Properties predicted by machine learning for real and hypothetical materials (not first-principles results)

[ML-DFT-r2SCAN] Nb2In8CuAsS12 (Amm2): shear modulus of elasticity = 24.7 GPa
[ML-DFT-r2SCAN] GaHf4As8 (R-3m): shear modulus of elasticity = 38.2 GPa
[ML-DFT-r2SCAN] B2MoO3 (Pmmm): shear modulus of elasticity = 111 GPa
[ML-DFT-r2SCAN] YHfPd2Ga4 (Pmm2): shear modulus of elasticity = 58 GPa
[ML-DFT-r2SCAN] Mn3NiAlSn3 (R3): shear modulus of elasticity = 45.8 GPa
[ML-DFT-r2SCAN] LaNbRhCo2 (I-4m2): shear modulus of elasticity = 32.9 GPa
[ML-DFT-r2SCAN] Sc16MnAl47 (I4/mmm): shear modulus of elasticity = 79 GPa
[ML-DFT-r2SCAN] TiNbHN (P4/mmm): shear modulus of elasticity = 112 GPa
[ML-r2SCAN+rVV10] NaGa3Ag2Ge3Se12 (I-4): shear modulus of elasticity = 14.1 GPa
[ML-DFT-r2SCAN] Th6Sc6Zn3CoAg3 (F-43m): shear modulus of elasticity = 29.6 GPa
[ML-DFT-r2SCAN] TmCuO2 (Pnma): shear modulus of elasticity = 45.5 GPa
[ML-DFT (LDA)] In3Si2Te (P21/c): shear modulus of elasticity = 21.5 GPa